Learned estimates of DFT results for real and hypothetical materials (not first-principles results)

Nb9B2N8 [P-6m2] by ML-hybrid DFT (HSE06) → estimated band gap 0.00 eV
H14C13BrN3(001) slab [C2] by ML-r2SCAN+rVV10 → ionization potential 5.23 eV
BeCoNi2 [P4/mmm] by ML-DFT (r2SCAN) → E_form -0.16 eV per atom
CuSr2F6 [Cmce] by ML-DFT (r2SCAN) → E_form -3.44 eV per atom
Ag3InSc2Mg6S12(010) slab [P2/m] by ML-r2SCAN+rVV10 → ionization potential 5.38 eV
a-ZnO–MgO–SnO2 (68 mol% ZnO, 18 mol% MgO, 14 mol% SnO2) by ML-r2SCAN+rVV10 (remark: a learned potential made the glass) → dens. 5.39 g/cm³
cubic MgS (100) on cubic BAs (110) by ML-r2SCAN+rVV10 (remark: this method failed a lab check) → interface separation energy 0.38 J/m^2
P2NHF4 [P21/c] by ML-hybrid DFT (HSE06) → estimated band gap 6.03 eV
a-Ti0.45Si0.28La0.27O1.05N0.54 by an ML model of a learned potential → dens. 4.65 g/cm³
Ag3Sb deposited on Ge (001) by ML-DFT (r2SCAN) → energy per unit interface area 0.60 J/m^2
amorphous N53Ti36Bi11 oxide by ML-r2SCAN+rVV10 (remark: a learned potential made the glass) → elastic modulus 56 GPa
Al0.1875Ga0.8125As/GaP0.5625Sb0.4375 on GaAs(110) by ML-HSE06 + spin-orbit coupling (remark: this method failed a lab check) → hole barrier from Al0.1875Ga0.8125As into GaP0.5625Sb0.4375 -0.43 eV
Pb2CdZrLi2O7 [Pmn21] by ML-hybrid DFT (HSE06) → estimated band gap 2.03 eV
TiAlNS2 [C2/m], N vacancy defect by ML-hybrid DFT (HSE06) (remark: further charges may be stable) → E(0/-1) - E_VBM 1.07 eV
amorphous As17Ge15Se68 by ML-r2SCAN with HSE06's shift (remark: a learned potential made the glass; this method failed a lab check) → estimated band gap energy by the Tauc method 1.73 eV
SiAgSn3As8Rh3 [R3m] by ML-r2SCAN+rVV10 → E_form -0.25 eV per atom
Be2SrBaAs2H6 [Pnma] by ML-DFT (r2SCAN) → estimated band gap 1.74 eV
interface of GaAsP (P fraction 0.1875) with Al0.625Ga0.375As0.875P0.125, pseudomorphic on GaAs0.875Sb0.125(001) by ML-HSE06 + spin-orbit coupling (remark: this method failed a lab check) → electron barrier from GaAs0.8125P0.1875 into Al0.625Ga0.375As0.875P0.125 0.19 eV
BeMg4Te5(210) slab [I-4], from the bulk band edges by ML-r2SCAN+rVV10 → ionization potential 6.01 eV
Sc3Pt [Pm-3n], neutral Pt vacancy, Pt-rich by ML-DFT (r2SCAN) → formation energy 4.62 eV
Au3Ag2Ca3 [Cmcm] by ML-DFT (r2SCAN) → plasma energy 3.69 eV
Zr11Ta16Ga11 [R-3] by ML-DFT (r2SCAN) → electron-phonon resistivity at 300 K 166 μΩ-cm
interface of In0.3125Ga0.6875As0.25Sb0.75 with In0.5625Ga0.4375As0.5625P0.4375, pseudomorphic on AlP0.1875Sb0.8125(001) by ML-HSE06 + spin-orbit coupling (remark: this method failed a lab check) → hole barrier from In0.3125Ga0.6875As0.25Sb0.75 into In0.5625Ga0.4375As0.5625P0.4375 0.58 eV
Hf3SnO2 [Cmcm], (023) surface by ML-r2SCAN+U+rVV10 → surface energy 1.44 J/m^2
NaC4 [P-1], C diffusion via vacancies, path: the easiest by ML-r2SCAN+rVV10 on a learned potential's paths → E_m 1.02 eV
NiZn deposited on Ge (111) by ML-r2SCAN with HSE06 band edges (remark: this method failed a lab check) → n-type SBH 0.57 eV
CdLuCsTe3 [Cmcm] by ML-r2SCAN and r2SCAN+rVV10 → high-frequency dielectric constant ε_∞ 6.15
W5Cu6Ba4O20 [P3] by ML-DFT (r2SCAN) → elastic shear modulus 39.3 GPa
Rh4Na7BrF24 [P1] by ML-DFT (r2SCAN) → estimated band gap 0.43 eV
monolayer h-BN on Ag(111) by ML-r2SCAN+rVV10 → work of adhesion W_adh for rigid separation 0.41 J/m^2
CsRbMgPb [P21/m] by ML-hybrid DFT (HSE06) → estimated band gap 0.33 eV
tetragonal BaTe3 (100)/orthorhombic ScAlN2 (100) [wurtzite (11-20)] heterostructure by ML-r2SCAN+rVV10 with HSE06 band edges → hole barrier from BaTe3 into ScAlN2 0.91 eV